- CdBi4Se7 [P-3m1]: ML-DFT-HSE06 estimated E_g 0.9 eV
- LaPtCdO [P4/nmm]: ML-DFT-PBEsol E_form -1.7 eV atom⁻¹
- lanthanum magnesium titanate [P2_1/c], F_O defect, in the growth that favours it most: ML-r²SCAN with HSE06 band edges (remark: further charges may be stable) E_form (E_F at midgap) -1.1 eV
- CdInAgTe2S [Cm]: ML-DFT-r2SCAN average electron effective mass 0.10 m_e
- Hf4MnGa3 [Pnma]: ML-DFT-r2SCAN intraband plasma frequency 2.1 eV
- Sn5Hg4Bi6As2 [C2]: ML-r²SCAN+rVV10 E_form 0.1 eV atom⁻¹
- crystalline ReHf in contact with amorphous Al2O3, with 7 O/nm² at the interface: ML-DFT-r2SCAN (remark: a learned potential made the glass; this method failed a lab check) WF_eff 3.8 eV
- Fr5V3Br2Cl22 [P2_1]: ML-r²SCAN+rVV10 bulk elastic modulus 12 GPa